ML-SCAN gives Ag3VTe4 (P-4) an estimated band gap of 0.40 eV.
ML-r2SCAN+rVV10 predicts that HfSiO4(101) with a Sn(100) overlayer (remark: this method failed a lab check) has an ideal work of separation of 0.75 J/m^2.